{"compound": "LuCo2Si2", "space_group": "Pbcm", "system": "pair of Lu_Co and Co_Lu antisite defects, charge: 0", "method": "ML-r²SCAN", "total energy change on exchanging the positions of two nearby atoms [eV]": 4.04}
{"compound": "Y6PtCu5", "space_group": "Cmmm", "system": "pair of Y_Pt and Pt_Y antisite defects, charge: 0", "method": "ML-r²SCAN", "total energy change on exchanging the positions of two nearby atoms [eV]": 2.75}
{"compound": "Zr2Ir7Ru7", "space_group": "Cm", "system": "Zr and Ir on each other's sites, charge: 0", "method": "ML-r²SCAN", "total energy change on exchanging the positions of two nearby atoms [eV]": 0.79}
{"compound": "Sr3Au8Ge3", "space_group": "Pnnm", "system": "pair of Au_Ge and Ge_Au antisite defects, charge: 0", "method": "ML-r²SCAN", "total energy change on exchanging the positions of two nearby atoms [eV]": 0.06}
{"compound": "CuAg5Ga4", "space_group": "C2/m", "system": "pair of Ag_Ga and Ga_Ag antisite defects, charge: 0", "method": "ML-r²SCAN", "total energy change on exchanging the positions of two nearby atoms [eV]": -0.04}
{"compound": "Mo2SeS3", "space_group": "P3m1", "system": "pair of S_Se and Se_S antisite defects, charge: 0", "method": "ML-r2SCAN+rVV10", "total energy change on exchanging the positions of two nearby atoms [eV]": -0.16}
{"compound": "strontium molybdate (SrMoO4)", "space_group": "P2/c", "system": "pair of Mo_Sr and Sr_Mo antisite defects, charge: 0", "method": "ML-r2SCAN+U", "total energy change on exchanging the positions of two nearby atoms [eV]": 5.76}
{"compound": "Co3Rh", "space_group": "P-6m2", "system": "Co and Rh on each other's sites, charge: 0", "method": "ML-r²SCAN", "total energy change on exchanging the positions of two nearby atoms [eV]": -0.11}
{"compound": "Ru2TiSn", "space_group": "Fm-3m", "system": "pair of Ti_Sn and Sn_Ti antisite defects, charge: 0", "method": "ML-r²SCAN", "total energy change on exchanging the positions of two nearby atoms [eV]": 0.95}
{"compound": "CaLu2S4", "space_group": "Pnma", "system": "pair of Ca_Lu and Lu_Ca antisite defects, charge: 0", "method": "ML-r²SCAN", "total energy change on exchanging the positions of two nearby atoms [eV]": 0.74}
{"compound": "La6Si4Ni7B3", "space_group": "P4/mnc", "system": "pair of Si_Ni and Ni_Si antisite defects, charge: 0", "method": "ML-r²SCAN", "total energy change on exchanging the positions of two nearby atoms [eV]": 1.22}
{"compound": "GaO", "space_group": "P63/mmc", "system": "Ga and O on each other's sites, charge: 0", "method": "ML-r2SCAN+rVV10", "total energy change on exchanging the positions of two nearby atoms [eV]": 8.83}
{"compound": "Au3Ag", "space_group": "Cmce", "system": "pair of Au_Ag and Ag_Au antisite defects, charge: 0", "method": "ML-r²SCAN", "total energy change on exchanging the positions of two nearby atoms [eV]": 0.16}
{"compound": "NdYPd2O2Te2", "space_group": "P4mm", "system": "pair of Nd_Y and Y_Nd antisite defects, charge: 0", "method": "ML-r²SCAN", "total energy change on exchanging the positions of two nearby atoms [eV]": 0.05}
{"compound": "Zr3GaCo18Si5Sn12", "space_group": "I-4c2", "system": "Co and Sn on each other's sites, charge: 0", "method": "ML-r²SCAN", "total energy change on exchanging the positions of two nearby atoms [eV]": 2.39}
{"compound": "SrTa2Nb2O11", "space_group": "R3m", "system": "pair of Ta_Sr and Sr_Ta antisite defects, charge: 0", "method": "ML-r²SCAN", "total energy change on exchanging the positions of two nearby atoms [eV]": 4.35}
{"compound": "Ag3Si", "space_group": "Pmmn", "system": "pair of Ag_Si and Si_Ag antisite defects, charge: 0", "method": "ML-r²SCAN", "total energy change on exchanging the positions of two nearby atoms [eV]": 0.12}
{"compound": "Cr2SnBiAu14", "space_group": "R-3m", "system": "Bi and Au on each other's sites, charge: 0", "method": "ML-r²SCAN", "total energy change on exchanging the positions of two nearby atoms [eV]": 0.44}
{"compound": "CaAl2", "space_group": "P6_3/mmc", "system": "pair of Al_Ca and Ca_Al antisite defects, charge: 0", "method": "ML-r²SCAN", "total energy change on exchanging the positions of two nearby atoms [eV]": 2.58}
{"compound": "CaVSi", "space_group": "P-6m2", "system": "V and Si on each other's sites, charge: 0", "method": "ML-r²SCAN", "total energy change on exchanging the positions of two nearby atoms [eV]": 2.19}
{"compound": "Ba8Zr3Sb4O24", "space_group": "I4/mmm", "system": "pair of Sb_Zr and Zr_Sb antisite defects, charge: 0", "method": "ML-r²SCAN", "total energy change on exchanging the positions of two nearby atoms [eV]": 0.40}
{"compound": "Sr2SnSiP4", "space_group": "I-4", "system": "Si and Sn on each other's sites, charge: 0", "method": "ML-r²SCAN", "total energy change on exchanging the positions of two nearby atoms [eV]": 0.39}
{"compound": "Mg3Ir", "space_group": "Pm-3m", "system": "pair of Ir_Mg and Mg_Ir antisite defects, charge: 0", "method": "ML-r²SCAN", "total energy change on exchanging the positions of two nearby atoms [eV]": 2.05}
{"compound": "BaSrTiV2F14", "space_group": "P21", "system": "Ba and Ti on each other's sites, charge: 0", "method": "ML-r2SCAN+U", "total energy change on exchanging the positions of two nearby atoms [eV]": 3.52}